Estimated by a model fitted to DFT

tetragonal BaO2(001) covered by tetragonal Sn(100) was studied in ML-r2SCAN+rVV10 (remark: this method failed a lab check: work of separation), where its work of separation equals 0.5 J/m². Pm-3m Ti3AlN(100) on P-3m1 Ta2C(01-11) was studied in ML-r2SCAN+rVV10, where its work of separation equals 4 J/m². Within ML-r2SCAN+rVV10, cubic KZnF3(110) covered by hexagonal SrIn2P2(10-10) is found to have a work of separation of 0.4 J/m². Within ML-r2SCAN+rVV10, D019 Ti3Al(0001) covered by cubic HfB12(111) is found to have a work of separation of 7.4 J/m². Within ML-r2SCAN+rVV10, cubic BaMoO3(100) covered by rhombohedral NiS(02-21) is found to have a work of separation of 1.5 J/m². Within ML-r2SCAN+rVV10, tetragonal TeO2(110) covered by trigonal AgScSe2(10-10) is found to have a work of separation of 0.8 J/m². rhombohedral CaSnF6(01-12) covered by cubic perovskite KMgH3(110) was studied in ML-r2SCAN+rVV10, where its work of separation equals 1 J/m². orthorhombic SrCaSi(001) covered by tetragonal NdOBr(001) was studied in ML-r2SCAN+rVV10, where its work of separation equals 0.4 J/m².